Estimated by a model fitted to DFT

ML-predicted r2SCAN+rVV10 gives P-3m1 SiTe2(0001) on R-3m RbTmO2(10-11) (remark: this method failed a lab check: work of separation) a work of separation of 0.38 J/m^2.

ML-predicted r2SCAN+rVV10 predicts that Fd-3m ScNi2(100) on Pm-3n Cr3Si(100) has a work of separation of 4.14 J/m^2.

ML-predicted r2SCAN+rVV10 predicts that the interface between Mo (110) and CaMoO<sub>4</sub> (001) (remark: this method failed a lab check: a work of adhesion's change between two substrates) has a work of separation of 1.75 J/m^2.

ML-predicted r2SCAN+rVV10 predicts that the interface between Ce (111) and polar orthorhombic hafnia-type ZrO<sub>2</sub> (210) (remark: this method failed a lab check: a work of adhesion's change between two substrates) has a work of separation of 1.82 J/m^2.

ML-predicted r2SCAN+rVV10 gives LaSe (100) (Fm-3m)/ZnAl<sub>2</sub>S<sub>4</sub> (100) (Fd-3m) (remark: this method failed a lab check: work of separation) a work of separation of 1.04 J/m^2.

ML-predicted r2SCAN+rVV10 gives Y<sub>2</sub>BiO<sub>2</sub> (001) (I4/mmm)/TaSb<sub>2</sub> (10-1) (C2/m) a work of separation of 2.55 J/m^2.

ML-predicted r2SCAN+rVV10 predicts that Ba<sub>3</sub>SnO (110) (Pm-3m)/Hf<sub>3</sub>AlN (010) (Cmcm) has a work of separation of 1.54 J/m^2.

ML-predicted r2SCAN+rVV10 gives SrNbO<sub>3</sub> (010) (Pnma)/RbTmO<sub>2</sub> (0001) (R-3m) (remark: this method failed a lab check: work of separation) a work of separation of 0.32 J/m^2.